Approximate values from a learned model for materials that may not exist (not first-principles results).

We ran ML-HSE06 on LiMn₁₁Ge₁₁O₃₂(SO₄) (P1) and found that its magnetic polarization J is 0.098 T.

We ran ML-r2SCAN on ZrSc2Zn4Ga (Fm-3m) and found that its 700–1350 nm absorption cross section per volume of a sphere in water in the small-particle limit is 4.66 μm²/μm³.

We ran ML-r2SCAN+rVV10 shifted to the HSE06 gap on C₁₀H₁₈O₇ (P2₁) and found that its ideal PCE at 0.5 μm absorber thickness (direct transitions only) is 0.0 %.

When Mg₃PdB₂ (Pmm2) is calculated with ML-r2SCAN, the interband imaginary permittivity ε″ at 0.75 eV is 23.3.

We ran ML-r2SCAN on HfTaRhC₂ (I4/mmm) and found that its 11 component of the elastic stiffness tensor in Voigt notation is 442 GPa.

When Bi on Se's site in Ag2SiSe3 (P21/c) (in the growth that favours it most) is calculated with ML-r2SCAN with HSE06 band edges (remark: further charges may be stable), the energy of formation for net charge -1 with the electron chemical potential at the VBM is 2.46 eV.

When HfZr₂NiPt₂Ru₃ (Amm2) is calculated with ML-r2SCAN, the interband imaginary permittivity ε″ at 5 eV is 12.3.

When Ba₃BiC₃H₃TeIF₆ (P3) is calculated with ML-r2SCAN shifted to the HSE06 gap, the Δn at 589 nm is 0.42.

When Mn₃Ge (Pmma) is calculated with ML-r2SCAN, the interband imaginary permittivity ε″ at 0.75 eV is 42.9.

When CdCeBr₆ (R3̄) is calculated with ML-r2SCAN+rVV10 shifted to the HSE06 gap, the α_dir(589 nm) is 0.0 per μm.

When Lu₂BeO₄ (I4/mmm) (at 300 kelvin) is calculated with ML-r2SCAN+U, the 90% quantile of the κL-weighted phonon frequency distribution is 358 1/cm.

When CsSb (P2₁/c) is calculated with ML-r2SCAN+rVV10, the Young's modulus (Y) is 14.0 GPa.